# Machine-learning estimates for real and hypothetical materials (not simulated directly)

MgSi2B12 (Imma) by ML-hybrid DFT (HSE06) -> estimated band gap 2.22 eV
Mg3Ag4Ga (P-421m) by ML-DFT (r2SCAN) -> estimated band gap 0.00 eV